To the reader: each result here is what a machine-learned model estimates the named functional would give, not a calculation or measurement. Some random noise has been added.

Question: For the oxygen–scandium complex (O$_\text{i}$–Sc$_\text{i}$) in cuprite (Cu$_2$O), what is the complex binding energy for neutral pair from neutral constituents (isolated defects minus complex) in ML-estimated HSE06? Answer: 2.9 eV.
System: a copper–zirconium defect pair (Cu_i–Zr_i) in tetragonal tin(II) oxide; functional: ML-estimated HSE06; complex binding energy for neutral pair from neutral constituents (energy released on pairing): 0.73 eV.
At the ML-estimated HSE06 level, the E_bind (neutral defects, > 0 is attractive) for a Cl interstitial next to a Li interstitial (Cl_i–Li_i) in OZn is 2.62 eV.
Next is interstitial B next to interstitial Na in β-Ga2O3 (C2/m), where ML-estimated HSE06 puts the complex binding energy (isolated defects minus complex) for neutral defects at -0.2 eV.
System: a Cu interstitial next to a Na interstitial in corundum (Al2O3); functional: ML-estimated HSE06; E_bind for neutral defects (energy cost of separating the pair): 0.5 eV.
Our ML-estimated HSE06 estimate of the association energy (neutral pair from neutral constituents, positive means attraction) for Ag on Sn's site next to Fe on Sn's site in rutile SnO2 (P42/mnm) is 0.4 eV.
Based on ML-estimated HSE06, the binding energy Eb (isolated defects minus complex) for neutral defects for C on O's site next to Se on O's site in rutile GeO2 (P42/mnm) is estimated at 0.9 eV.
The neutral binding energy (referenced to the two isolated neutral defects, positive if pairing is favoured) for the La_Te substitutional defect immediately neighbouring substitutional Bi on the Mo site in ML MoTe₂, according to ML-estimated HSE06, is 1.47 eV.
In the case of a cobalt–palladium defect pair (Coᵢ–Pdᵢ) in cuprite Cu₂O, the binding energy (neutral defects, energy released on pairing) from ML-estimated HSE06 is 1.8 eV.
In ML-estimated HSE06, the E$_{bind}$ (neutral pair from neutral constituents, > 0 is attractive) associated with interstitial zirconium paired with substitutional phosphorus on the tellurium site in cadmium telluride (CdTe) is 2.4 eV.
As for the (C_Al–Co_i) defect complex in wurtzite aluminum nitride (P63mc, No. 186), the binding energy (neutral pair from neutral constituents, energy released on pairing) with ML-estimated HSE06 comes out at 3.39 eV.
ML-estimated HSE06 binding energy Eb (positive means attraction) for neutral defects for a complex of a Fe interstitial defect and Pd at the In position in zinc-blende InP: 1.2 eV.
In ML-estimated HSE06, the E_bind (positive means attraction) for neutral pair from neutral constituents associated with the complex formed by a native sulfur interstitial and an oxygen dopant on a sulfur site (Sᵢ–O_S) in zinc-blende ZnS (F4̄3m, cubic) is 1.5 eV.
